# Approximate values from a learned model for real and hypothetical materials (not first-principles results)

With ML-r²SCAN+U, we obtain for Na₂VO₆ in P4₂/mnm (remark: without LO-TO splitting) an ω_max(Γ) of 1088 cm-1.
Calculations on the (100) surface of In2Sn2O7 in C2/m (from the bulk band edges) with ML-HSE06 yield an IP of 8.66 eV.
Calculations on La3Rh2Al in P4/mmm with ML-r2SCAN yield a ΔHf of -0.60 eV per atom.
With ML-r2SCAN, we obtain for Sn/Zn site exchange in Zn₃₄SnS₃₅ in P2₁2₁2 (charge: 0) a formation energy of a pair of neighbouring anti-site defects of 0.40 eV.
Calculations on melt-quenched amorphous Te-As-Se-Ge (26 at.% As, 20 at.% Se and 7 at.% Ge, balance Te) with ML-r²SCAN+D3 (remark: a learned potential made the glass) yield a predicted electronic gap not counting tail states of 1.15 eV.
With ML-HSE06 + SOC, we obtain for ZnMgTe (Zn fraction 0.3125)/MgSeTe (Te fraction 0.75), strained to Zn₀.₁₈₇₅Cd₀.₈₁₂₅Te (001) (remark: this method failed a lab check) a CBO (second layer relative to the first layer) of -0.03 eV.
With ML-r²SCAN+rVV10, we obtain for amorphous Ga64Ti36 oxide (remark: a learned potential made the glass) a gravimetric density of 4.66 g/cc.
With ML-r2SCAN, we obtain for a (001)-oriented surface of Ba₄InTaO₈ in Cmmm (from the bulk band edges) an IP of 4.49 eV.
Calculations on the β-Ga₂O₃ (100)–La₃Se₄ interface with ML-r²SCAN with HSE06 band edges (remark: this method failed a lab check) yield a barrier height ΦBn of 0.08 eV.
Calculations on a (11̄0)-oriented surface of Ti₂In₃RhO₁₀ in P1̄ (from the bulk band edges) with ML-HSE06 yield an IP of 6.61 eV.
With ML-r²SCAN+rVV10, we obtain for Si₆H₁₆ClB in P31c an electron effective mass of 1.27 mₑ.
With ML-r²SCAN with HSE06 band edges, we obtain for the GaP (100)–NbGe₂ interface (remark: this method failed a lab check) a barrier height ΦBn of 1.18 eV.
Calculations on a (101̄4)-oriented surface of HgRuF₆ in R3̄ (from the bulk band edges) with ML-HSE06 yield an IP of 8.53 eV.
With ML-r²SCAN+rVV10, we obtain for a (211)-oriented surface of K₂NbO₄ in I4/mmm an E_surf of 0.48 J/m2.
Calculations on SrLa₂Dy₅NiS₆ in P1 with ML-r²SCAN+rVV10 yield a ΔHf of -1.95 eV per atom.
Calculations on Hf(P₂S₆)₂ in I4₁/a with ML-r2SCAN yield a ΔHf of -0.51 eV per atom.